## PtPa₂S (space group R-3m)
ML-r2SCAN+rVV10 results
electronic density of states at the Fermi level N(E_F): 0.86 per eV per atom

## Cu₂₀Mg₃SrSi₈ (space group P-3m1)
ML-DFT (r2SCAN) results
electronic density of states at the Fermi level N(E_F): 0.213 per eV per atom

## Pd₈Ag₁₀Cu₅Zn₄ (space group R3m)
ML-DFT (r2SCAN) results
electronic density of states at the Fermi level N(E_F): 0.263 per eV per atom

## Ti₁₄Pd₁₃ (space group Im-3m)
ML-DFT (r2SCAN) results
electronic density of states at the Fermi level N(E_F): 0.88 per eV per atom

## PbTa₄DySe₉ (space group P6₃mc)
ML-DFT (r2SCAN) results
electronic density of states at the Fermi level N(E_F): 0.330 per eV per atom

## LaTa₅ (space group Cmmm)
ML-DFT (r2SCAN) results
electronic density of states at the Fermi level N(E_F): 1.13 per eV per atom

## Zr3Sc9Mn2Ga2 (space group Cm)
ML-DFT (r2SCAN) results
electronic density of states at the Fermi level N(E_F): 0.78 per eV per atom

## Rh₆Sn₃In₅Sc₂ (space group P-3m1)
ML-DFT (r2SCAN) results
electronic density of states at the Fermi level N(E_F): 0.435 per eV per atom

## Sc₃Sr₄ (space group Immm)
ML-DFT (r2SCAN) results
electronic density of states at the Fermi level N(E_F): 0.84 per eV per atom

## Ba₈FSrAu₂ (space group Pma2)
ML-DFT (r2SCAN) results
electronic density of states at the Fermi level N(E_F): 0.79 per eV per atom

## VFeGe₃Mo₃Se₁₂ (space group P6₃22)
ML-DFT (r2SCAN) results
electronic density of states at the Fermi level N(E_F): 0.159 per eV per atom

## Co₃LiCe₅ (space group P6₃/mcm)
ML-DFT (r2SCAN) results
electronic density of states at the Fermi level N(E_F): 1.28 per eV per atom

## Pd₅Nb (space group Cmmm)
ML-DFT (r2SCAN) results
electronic density of states at the Fermi level N(E_F): 0.486 per eV per atom

## Lu₂Si (space group Pnma)
ML-DFT (r2SCAN) results
electronic density of states at the Fermi level N(E_F): 0.497 per eV per atom

## IrIn₄Ba (space group P1)
ML-DFT (r2SCAN) results
electronic density of states at the Fermi level N(E_F): 0.410 per eV per atom

## MgScAl3Sn2Pt (space group P-6m2)
ML-DFT (r2SCAN) results
electronic density of states at the Fermi level N(E_F): 0.299 per eV per atom

## Pd₉MnSc₂ (space group P4/mmm)
ML-DFT (r2SCAN) results
electronic density of states at the Fermi level N(E_F): 0.72 per eV per atom

## ordered Mg₀.₂Zn₀.₈Ag (space group P4/mmm)
ML-DFT (r2SCAN) results
electronic density of states at the Fermi level N(E_F): 0.238 per eV per atom

## CaVGe₂IrPt₃Rh (space group I-4m2)
ML-DFT (r2SCAN) results
electronic density of states at the Fermi level N(E_F): 0.400 per eV per atom

## Ti₆NbBi (space group F-43m)
ML-DFT (r2SCAN) results
electronic density of states at the Fermi level N(E_F): 0.84 per eV per atom

## GdSrBN (space group P4/nmm)
ML-DFT (r2SCAN) results
electronic density of states at the Fermi level N(E_F): 0.381 per eV per atom

## Co₆TiTa (space group P-6m2)
ML-DFT (r2SCAN) results
electronic density of states at the Fermi level N(E_F): 0.78 per eV per atom

## Rh₅NiSe₈ (space group F-43m)
ML-DFT (r2SCAN) results
electronic density of states at the Fermi level N(E_F): 0.599 per eV per atom

## Ga₆La₅Ca (space group Cmmm)
ML-DFT (r2SCAN) results
electronic density of states at the Fermi level N(E_F): 0.532 per eV per atom

## PdCo₂GaScY₂Na (space group Cmcm)
ML-DFT (r2SCAN) results
electronic density of states at the Fermi level N(E_F): 0.519 per eV per atom

## SrAu3 (space group C2)
ML-DFT (r2SCAN) results
electronic density of states at the Fermi level N(E_F): 0.267 per eV per atom

## Ho₂CsTe₃ (space group P6₃/mmc)
ML-DFT (r2SCAN) results
electronic density of states at the Fermi level N(E_F): 0.325 per eV per atom

## Cu2Ni3Ru (space group P63/mmc)
ML-DFT (r2SCAN) results
electronic density of states at the Fermi level N(E_F): 0.84 per eV per atom

## LaCu5In2 (space group P4/mmm)
ML-DFT (r2SCAN) results
electronic density of states at the Fermi level N(E_F): 0.412 per eV per atom

## ordered Au₂In₂.₅Ga₀.₅ (space group P-1)
ML-DFT (r2SCAN) results
electronic density of states at the Fermi level N(E_F): 0.354 per eV per atom

## In₇Te (space group Fm-3m)
ML-DFT (r2SCAN) results
electronic density of states at the Fermi level N(E_F): 0.421 per eV per atom

## Th3CdAs2 (space group Cmcm)
ML-r2SCAN+rVV10 results
electronic density of states at the Fermi level N(E_F): 0.621 per eV per atom